Surrogate-model predictions

estimated r2SCAN+rVV10 predicts that a tetragonal Ir3Si (110)/orthorhombic ZrSi (001) stack has a work of separation (WoS) of 5.21 J/m^2.

estimated r2SCAN+rVV10 predicts that Pm-3m Cu3Au(100) on P4/nmm SnO(001) (remark: this method failed a lab check: work of separation) has a work of separation (WoS) of 1.42 J/m^2.

estimated r2SCAN+rVV10 predicts that Fd-3m HfW2(111) on P3121 BeF2(10-10) (remark: this method failed a lab check: work of separation) has a work of separation (WoS) of 1.34 J/m^2.

estimated r2SCAN+rVV10 predicts that a hcp Er (10-11)/δ-NbN (100) stack has a work of separation (WoS) of 2.99 J/m^2.

estimated r2SCAN+rVV10 predicts that a hexagonal CuS (0001)/D022 NbGa3 (101) stack has a work of separation (WoS) of 1.78 J/m^2.

estimated r2SCAN+rVV10 predicts that a hexagonal Ta2GaC (0001)/kesterite Cu2ZnSnS4 (100) stack (remark: this method failed a lab check: work of separation) has a work of separation (WoS) of 3.07 J/m^2.

estimated r2SCAN+rVV10 gives F-43m BP(111)B on R-3 Y6WO12(11-20) a work of separation (WoS) of 1.39 J/m^2.

estimated r2SCAN+rVV10 gives a cubic LaRh2 (110)/orthorhombic In4Te3 (010) stack (remark: this method failed a lab check: work of separation) a work of separation (WoS) of 1.41 J/m^2.

estimated r2SCAN+rVV10 gives an Al3Sc (111) coating on TaB (111) (CrB type) (remark: this method has passed no lab check, and failed one on pairs that react) an interfacial cleavage energy of 3.29 J/m^2.

estimated r2SCAN+rVV10 predicts that Fm-3m Ag(100) on P-3m1 Ag2F(10-10) has a work of separation (WoS) of 1.74 J/m^2.

estimated r2SCAN+rVV10 predicts that Fddd RuGa2(010) on R-3 ZnPdF6(0001) has a work of separation (WoS) of 3.47 J/m^2.

estimated r2SCAN+rVV10 predicts that P63/mmc C(0001) on P63/mmc Ti2GaN(0001) has a work of separation (WoS) of 2.18 J/m^2.

estimated r2SCAN+rVV10 predicts that a B2 TbMg (110)/orthorhombic LaGaO3 (100) stack (remark: this method failed a lab check: work of separation) has a work of separation (WoS) of 2.35 J/m^2.

estimated r2SCAN+rVV10 predicts that an orthorhombic LaRh (001)/rhombohedral Bi2Te3 (0001) stack (remark: this method failed a lab check: work of separation) has a work of separation (WoS) of 1.73 J/m^2.

estimated r2SCAN+rVV10 predicts that a CaCu5-type ThIr5 (11-21)/cubic Li2Te (111) stack (remark: this method failed a lab check: work of separation) has a work of separation (WoS) of 1.63 J/m^2.

estimated r2SCAN+rVV10 gives a rock-salt GdSb (100)/CsCl-type HoHg (110) stack a work of separation (WoS) of 1.76 J/m^2.

estimated r2SCAN+rVV10 gives a tetragonal Sn (110)/cubic CoSi2 (111) stack a work of separation (WoS) of 1.82 J/m^2.

estimated r2SCAN+rVV10 gives a hexagonal Ti2GaC (0001)/tetragonal ZrO2 (100) stack (remark: this method failed a lab check: work of separation) a work of separation (WoS) of 2.57 J/m^2.

estimated r2SCAN+rVV10 gives an α-V2C (010)/orthorhombic Co2Si (101) stack a work of separation (WoS) of 5.06 J/m^2.

estimated r2SCAN+rVV10 gives Fm-3m Pt(111) on R-3 SbI3(0001) (remark: this method failed a lab check: work of separation) a work of separation (WoS) of 0.83 J/m^2.

estimated r2SCAN+rVV10 gives a tetragonal HgI2 (001)/cubic ScPtSb (100) stack a work of separation (WoS) of 1.17 J/m^2.

estimated r2SCAN+rVV10 predicts that a tetragonal PtS (100)/rhombohedral RbLuS2 (0001) stack has a work of separation (WoS) of 0.67 J/m^2.

estimated r2SCAN+rVV10 predicts that a cubic NiAl (110)/fcc Al (100) stack has a work of separation (WoS) of 2.86 J/m^2.

estimated r2SCAN+rVV10 predicts that Pm-3m Ni3Si(100) on I41/amd Mo2N(001) has a work of separation (WoS) of 3.95 J/m^2.

estimated r2SCAN+rVV10 gives a tetragonal MoSi2 (001)/orthorhombic CaTi2O4 (010) stack a work of separation (WoS) of 2.7 J/m^2.

estimated r2SCAN+rVV10 predicts that a tetragonal ZrAl3 (001)/orthorhombic Hf3AlN (001) stack has a work of separation (WoS) of 3.06 J/m^2.

estimated r2SCAN+rVV10 predicts that Pm-3m KMnF3(100) on I-4 ZnIn2Se4(100) has a work of separation (WoS) of 0.3 J/m^2.

estimated r2SCAN+rVV10 gives Fm-3m HoS(100) on Fm-3m KF(100) (remark: this method failed a lab check: work of separation) a work of separation (WoS) of 0.81 J/m^2.

estimated r2SCAN+rVV10 gives a L12 CuAu3 (100)/B27-TiB (210) stack a work of separation (WoS) of 3.59 J/m^2.

estimated r2SCAN+rVV10 predicts that Fd-3m HfMo2(110) on Fd-3m LaRh2(110) has a work of separation (WoS) of 5.1 J/m^2.

estimated r2SCAN+rVV10 gives a cementite-type Cr3C (001)/tetragonal MnO2 (101) stack (remark: this method failed a lab check: work of separation) a work of separation (WoS) of 4.31 J/m^2.

estimated r2SCAN+rVV10 predicts that a tetragonal LiOH (001)/orthorhombic Sr2SnS4 (100) stack has a work of separation (WoS) of 0.44 J/m^2.